| compound | symmetry | method | surface energy [J/m2] |
|---|---|---|---|
| Zr$_3$ZnO$_7$(11$\bar{2}$0) surface | R3 | ML-r2SCAN meta-GGA | 1.24 |